Surrogate-model predictions

According to ML-HSE06, Se on O's site next to W on Zr's site in monoclinic ZrO2 (P21/c) has a pairing energy for Se$_\text{O}^{0}$ + W$_\text{Zr}^{2+}$ → (Se$_\text{O}$–W$_\text{Zr}$)$^{2+}$ (isolated defects minus complex) of 0.5 eV.

According to ML-estimated HSE06, I substituting for O adjacent to In substituting for Hf (I$_\text{O}$–In$_\text{Hf}$) in monoclinic hafnium oxide (P2$_1$/c, no. 14) (remark: shallow levels aren't counted) has a charge-state transition level (2-/0) referenced to the VBM of 5.22 eV.

According to ML-HSE06, Ba on Al's site next to interstitial Cl in alpha-Al2O3 (R-3c) has a pairing energy for neutral pair from neutral constituents (isolated defects minus complex) of 2.98 eV.

At the ML-HSE06 level, interstitial F next to interstitial H in C (Fd-3m) shows a pairing energy for neutral pair from neutral constituents (isolated defects minus complex) of 4.17 eV.

According to ML-HSE06, Zn on Ga's site next to interstitial N in zinc-blende GaSb (F-43m) has a pairing energy for Zn$_\text{Ga}^{1-}$ + N$_\text{i}^{1-}$ → (Zn$_\text{Ga}$–N$_\text{i}$)$^{2-}$ (isolated defects minus complex) of -0.21 eV.

At the ML-predicted HSE06 level, C substituting for O adjacent to C substituting for O (C$_\text{O}$–C$_\text{O}$) in zincite (zinc oxide) shows a pairing energy for C$_\text{O}^{0}$ + C$_\text{O}^{0}$ → (C$_\text{O}$–C$_\text{O}$)$^{0}$ (isolated defects minus complex) of 1.61 eV.

According to ML-estimated r2SCAN, Ta-vacancy-assisted migration of Ta-site F in bcc tantalum (Im-3m, no. 229) has a migration barrier of 1.1 eV.

At the ML-HSE06 level, Fe substituting for Ga adjacent to P substituting for O (Fe$_\text{Ga}$–P$_\text{O}$) in β-gallium oxide (remark: shallow levels aren't counted) shows a charge-state transition level (3+/4+) referenced to the VBM of 1.59 eV.

At the ML-estimated HSE06 level, Pt hopping between interstitial positions in diamond-cubic silicon (Fd-3m, no. 227) (+2 charge state) shows a migration barrier of 0.92 eV.

According to estimated HSE06, Cl substituting for O adjacent to a Fe interstitial defect (Cl$_\text{O}$–Fe$_\text{i}$) in anatase (titanium dioxide) (remark: shallow levels aren't counted) has a charge-state transition level (4+/6+) under the CBM of 2.79 eV.

According to estimated HSE06, a Be interstitial defect adjacent to a Ni interstitial defect (Be$_\text{i}$–Ni$_\text{i}$) in magnesium oxide (Fm-3m, no. 225) (remark: shallow levels aren't counted) has a charge-state transition level (0/2+) referenced to the VBM of 5.29 eV.

At the ML-HSE06 level, Li substituting for Al adjacent to a K interstitial defect (Li$_\text{Al}$–K$_\text{i}$) in w-aluminum nitride shows a pairing energy for neutral pair from neutral constituents (isolated defects minus complex) of 5.9 eV.

At the estimated HSE06 level, Al substituting for Sn adjacent to Zr substituting for Sn (Al$_\text{Sn}$–Zr$_\text{Sn}$) in rutile tin dioxide (P4$_2$/mnm, no. 136) shows a pairing energy for Al$_\text{Sn}^{0}$ + Zr$_\text{Sn}^{0}$ → (Al$_\text{Sn}$–Zr$_\text{Sn}$)$^{0}$ (isolated defects minus complex) of 0.21 eV.

According to estimated r2SCAN, Ni hopping between interstitial positions in cuprite cuprous oxide (Pn-3m, no. 224) (+2 charge state) has a migration barrier of 0.73 eV.

At the ML-predicted r2SCAN level, Mn hopping between interstitial positions in rutile germanium dioxide (P4$_2$/mnm, no. 136) (+2 charge state) shows a migration barrier of 0.47 eV.

According to ML-predicted HSE06, As hopping between interstitial positions in zinc blende ZnSe (F-43m, no. 216) (+3 charge state) has a migration barrier of 1.09 eV.

At the ML-estimated HSE06 level, As on In's site next to N on O's site in bixbyite In2O3 (Ia-3) shows a pairing energy for As$_\text{In}^{2+}$ + N$_\text{O}^{3+}$ → (As$_\text{In}$–N$_\text{O}$)$^{5+}$ (isolated defects minus complex) of -0.79 eV.

According to estimated r2SCAN, O-vacancy-assisted migration of O-site Si in bixbyite yttrium oxide (Ia-3, no. 206) (+2 charge state) has a migration barrier of 2.08 eV.

According to ML-predicted HSE06, the As vacancy adjacent to a Cl interstitial defect (V$_\text{As}$–Cl$_\text{i}$) in B3 aluminum arsenide has a pairing energy for Fermi level at the conduction band minimum (isolated defects minus complex) of 1.29 eV.

At the ML-HSE06 level, Mn hopping between interstitial positions in wurtzite gallium nitride (P6$_3$mc, no. 186) (neutral) shows a migration barrier of 0.92 eV.

At the ML-predicted HSE06 level, Cd substituting for La adjacent to N substituting for O (Cd$_\text{La}$–N$_\text{O}$) in hexagonal lanthanum oxide (remark: shallow levels aren't counted) shows a charge-state transition level (2+/3+) referenced to the VBM of 1.96 eV.

According to ML-estimated HSE06, S on O's site next to Sc on Si's site in α-quartz SiO2 (P3221) (remark: shallow levels aren't counted) has a charge-state transition level (3+/4+) referenced to the VBM of 0.11 eV.

According to estimated HSE06, N substituting for Si adjacent to the Si vacancy (N$_\text{Si}$–V$_\text{Si}$) in zinc blende Si$_{0.5}$Ge$_{0.5}$ (chemically ordered alloy) has a pairing energy for N$_\text{Si}^{1-}$ + V$_\text{Si}^{1-}$ → (N$_\text{Si}$–V$_\text{Si}$)$^{2-}$ (isolated defects minus complex) of 0.68 eV.

According to ML-r2SCAN, Pt hopping between interstitial positions in ordered crystalline IGZO (P2/m, no. 10) (+1 charge state) has a migration barrier of 1.08 eV.

At the ML-HSE06 level, Pt on C's site next to a vacancy of C in 3C-SiC (F-43m) shows a pairing energy for Fermi level at the conduction band minimum (isolated defects minus complex) of 2.87 eV.

At the estimated r2SCAN level, Sn hopping between interstitial positions in orthorhombic yttrium fluoride (Pnma, no. 62) (+4 charge state) shows a migration barrier of 2.09 eV.

At the ML-estimated HSE06 level, P on Ge's site next to Pt on Ge's site in diamond-cubic Ge (Fd-3m) (remark: shallow levels aren't counted) shows a charge-state transition level (1-/0) under the CBM of 0.3 eV.

At the ML-estimated HSE06 level, Nb substituting for Al adjacent to Zn substituting for La (Nb$_\text{Al}$–Zn$_\text{La}$) in rhombohedral lanthanum aluminate (R-3c, no. 167) shows a pairing energy for neutral pair from neutral constituents (isolated defects minus complex) of 4.39 eV.

At the surrogate r2SCAN level, Ru-vacancy-assisted migration of Ru-site W in hcp ruthenium (P6$_3$/mmc, no. 194) shows a migration barrier of 2.43 eV.

At the ML-estimated HSE06 level, La substituting for Zr adjacent to Te substituting for O (La$_\text{Zr}$–Te$_\text{O}$) in ordered Hf$_{0.5}$Zr$_{0.5}$O$_2$ (Pc, no. 7) (chemically ordered alloy) shows a pairing energy for La$_\text{Zr}^{1-}$ + Te$_\text{O}^{4+}$ → (La$_\text{Zr}$–Te$_\text{O}$)$^{3+}$ (isolated defects minus complex) of 1.24 eV.

At the estimated HSE06 level, Ta substituting for Sn adjacent to the Sn vacancy (Ta$_\text{Sn}$–V$_\text{Sn}$) in alpha-tin monoxide (P4/nmm, no. 129) shows a pairing energy for Fermi level at the valence band maximum (isolated defects minus complex) of 0.69 eV.

According to estimated HSE06, Sn substituting for Si adjacent to the N vacancy (Sn$_\text{Si}$–V$_\text{N}$) in sinoite (disilicon dinitride oxide) has a pairing energy for Sn$_\text{Si}^{2-}$ + V$_\text{N}^{1-}$ → (Sn$_\text{Si}$–V$_\text{N}$)$^{3-}$ (isolated defects minus complex) of 0.85 eV.